Surrogate-model predictions

trigonal Ti6O(0001) on cubic TiC(100) was studied in ML-r2SCAN+rVV10, where its work of separation equals 3.95 J/m².
Within ML-r2SCAN+rVV10, β-W(100) on orthorhombic Ti3B4(001) is found to have a work of separation of 4.6 J/m².
Within ML-r2SCAN+rVV10, F-43m NiMnSb(100) on P63/mmc MoTe2(0001) (remark: this method failed a lab check: work of separation) is found to have a work of separation of 1.05 J/m².
Within ML-r2SCAN+rVV10, fcc Al(111) on orthorhombic Y3TaO7(110) (remark: this method failed a lab check: work of separation) is found to have a work of separation of 1.31 J/m².
Within ML-r2SCAN+rVV10, fcc Pt(111) on tetragonal NiF2(101) (remark: this method failed a lab check: work of separation) is found to have a work of separation of 0.93 J/m².
Within ML-r2SCAN+rVV10, Ni(001) on WSi2(110) (molybdenum disilicide structure) (remark: this method has passed no lab check, and failed one on pairs that react) is found to have a work of separation of 4.69 J/m².
Within ML-r2SCAN+rVV10, fcc Pd(100) on cubic LuPd(110) is found to have a work of separation of 4.46 J/m².
Within ML-r2SCAN+rVV10, Fddd Ag2SO4(001) on Ibam SiSe2(100) is found to have a work of separation of 0.35 J/m².
Within ML-r2SCAN+rVV10, Immm Nb3B4(001) on Pm-3m Ti3AlC(110) is found to have a work of separation of 4.52 J/m².
Within ML-r2SCAN+rVV10, fcc Cu(110) on bcc Ra(110) is found to have a work of separation of 1.89 J/m².
Within ML-r2SCAN+rVV10, monoclinic CuAl(001) on bcc Cr(100) is found to have a work of separation of 3.4 J/m².
Within ML-r2SCAN+rVV10, CsCl-type NdHg(100) on fcc Ni(110) is found to have a work of separation of 3.79 J/m².
Within ML-r2SCAN+rVV10, chalcopyrite CaGeN2(001) on cubic SrTiO3(100) is found to have a work of separation of 2.47 J/m².
hexagonal WN(10-12) on hexagonal SrAgP(10-12) was studied in ML-r2SCAN+rVV10 (remark: this method failed a lab check: work of separation), where its work of separation equals 2.73 J/m².
a CuAu(101) coating on N-terminated TaN(0001) (tungsten carbide structure) was studied in ML-r2SCAN+rVV10 (remark: this method has passed no lab check, and failed one on pairs that react), where its work of separation equals 2.07 J/m².
Within ML-r2SCAN+rVV10, C15 PrMg2(110) on cubic CsBr(100) (remark: this method failed a lab check: work of separation) is found to have a work of separation of 0.48 J/m².
Within ML-r2SCAN+rVV10, hexagonal Pt2B(0001) on orthorhombic GdAlO3(100) (remark: this method failed a lab check: work of separation) is found to have a work of separation of 1.89 J/m².
Within ML-r2SCAN+rVV10, hexagonal PdTe(10-10) on tetragonal HfSiS(001) is found to have a work of separation of 0.36 J/m².
Within ML-r2SCAN+rVV10, hexagonal Ru(0001) on bcc Na(110) is found to have a work of separation of 1.6 J/m².
Within ML-r2SCAN+rVV10, trigonal Sc2C(0001) on tetragonal Nb4O5(201) is found to have a work of separation of 3.1 J/m².
Within ML-r2SCAN+rVV10, F-43m ZnS(110) on Immm CsS(011) is found to have a work of separation of 0.25 J/m².
a W(110) coating on SiC(11−20) (4H structure) was studied in ML-r2SCAN+rVV10 (remark: this method failed its lab check), where its work of separation equals 4.27 J/m².
orthorhombic NiGe(001) on wurtz-stannite Cu2HgSiSe4(010) was studied in ML-r2SCAN+rVV10 (remark: this method failed a lab check: work of separation), where its work of separation equals 0.78 J/m².
Pm-3m TmIn3(111) on I4/mcm TiSb2(112) was studied in ML-r2SCAN+rVV10, where its work of separation equals 1.64 J/m².
AlB2-type YSi2(10-10) on tetragonal TiAl(101) was studied in ML-r2SCAN+rVV10, where its work of separation equals 2.6 J/m².
α-Ti3SiC2(0001) on cubic ZrIr3(111) was studied in ML-r2SCAN+rVV10, where its work of separation equals 4.95 J/m².
Within ML-r2SCAN+rVV10, Fm-3m DyH2(110) on Pm-3m Cu3Au(100) is found to have a work of separation of 2.07 J/m².
CuZn(110) on Ta2C(01−11) (anti-CdI2 structure) was studied in ML-r2SCAN+rVV10 (remark: this method has passed no lab check, and failed one on pairs that react), where its work of separation equals 3.05 J/m².
Within ML-r2SCAN+rVV10, rhombohedral Ba3As2O8(0001) on cubic CsF(100) is found to have a work of separation of 0.46 J/m².
P63/mmc Ti2AlN(0001) on P63/mmc Co(0001) was studied in ML-r2SCAN+rVV10, where its work of separation equals 5.28 J/m².
hexagonal Mn5Ge3(10-10) on hexagonal Pd2Ge(10-10) was studied in ML-r2SCAN+rVV10, where its work of separation equals 2.64 J/m².
Within ML-r2SCAN+rVV10, tetragonal LaOBr(001) on orthorhombic RuP2(101) is found to have a work of separation of 0.49 J/m².